A fitted model's guesses for known or invented materials (not simulated directly)

compound, method, remark, formation energy per atom (E_form) [eV atom⁻¹]
melt-quenched amorphous Ni0.86N0.14, ML-r2SCAN meta-GGA, a learned potential made the glass, 0.16